amorphous Se-Ge-As-S (30 at.% Ge, 16 at.% As and 12 at.% S, balance Se) by ML-r2SCAN with HSE06's shift (remark: a learned potential made the glass; this method failed a lab check) -> predicted optical band gap (Tauc) 1.38 eV
Y₂Rh₅B₄ (space group C2/m, No. 12) by ML-PBEsol -> predicted E_gap 0.00 eV
Cs₃Th₂Br₉ (0001) surface (space group P6₃/mmc, No. 194), from the bulk band edges by ML-r2SCAN+rVV10 -> ionization potential 3.51 eV
RaSr₂Bi₂ (space group P3̄m1, No. 164) by ML-r2SCAN+rVV10 -> lattice contribution to the thermal conductivity at 300 K (directional average, single isotope per element, r2SCAN + BTE) 1.62 W/mK
CeIrGe (100) surface (space group Pnma, No. 62) by ML-r2SCAN -> workfunction 2.37 eV
W₂MoMnB₄ (space group Pmm2, No. 25) by ML-r2SCAN -> intraband plasma frequency 4.70 eV
film of Pd₃S(001) on TmOI(001) by ML-r2SCAN+rVV10 with HSE06 band edges (remark: this method failed a lab check; 4f levels left out) -> Schottky barrier to the conduction band 1.43 eV
Be4V2Re3B10 (space group P4/mmm) by ML-r2SCAN -> predicted E_gap 0.00 eV